AsSe$_5$Ti$_4$ (C2/m), (100) surface by ML-RPBE => DFT (RPBE) adsorption energy for H* 0.52 eV
Bi$_3$InSe$_6$ (P2$_1$/m), (10$\bar{2}$) surface by ML-r²SCAN => OH adsorption energy (r2SCAN) 0.84 eV
F$_{17}$Na$_6$RhTl$_4$ (C2/c), (010) surface by ML-RPBE => RPBE-calculated adsorption energy E$_{ads}$ for CH$_3$ 0.99 eV
Ti2Sb5W2Zn2B16 (R-3m), (0001) surface by an ML model of the study of adsorption in HSE06 (starting from r2SCAN's structures) => energy of sulfur adsorption with the Heyd–Scuseria–Ernzerhof (HSE06) functional 0.63 eV
TiSnO4 (Cmmm), (100) surface by ML-RPBE => DFT (RPBE) adsorption energy for H* -0.95 eV
AgCs$_2$H$_6$Ir (P$\bar{3}$m1), (10$\bar{1}$1) surface by ML-r²SCAN => r2SCAN-calculated hydrogen adsorption energy ΔE_H 0.56 eV
AgNbS$_2$ (P6$_3$mc), (10$\bar{1}$0) surface by ML-RPBE => DFT (RPBE) adsorption energy for N* 0.04 eV
NaS$_2$Tb (P6$_3$/mmc), (0001) surface by ML-RPBE => DFT (RPBE) adsorption energy for H* 1.63 eV
CCrNi (Pbcm), (111) surface by ML-r²SCAN => OOH adsorption energy (r2SCAN) 2.66 eV
IrInSi (P42/mmc), (101) surface by ML-RPBE => RPBE-calculated adsorption energy E$_{ads}$ for CO -1.21 eV
IrPt6Pb (P63/mmc), (0001) surface by ML-BEEF-vdW, on RPBE's structures => ΔE$_{ads}$ of C* (DFT, BEEF-vdW) 2.24 eV
BeNO$_2$P (P$\bar{6}$m2), (10$\bar{1}$1) surface by ML-r²SCAN => r2SCAN-calculated hydrogen adsorption energy ΔE_H 0.25 eV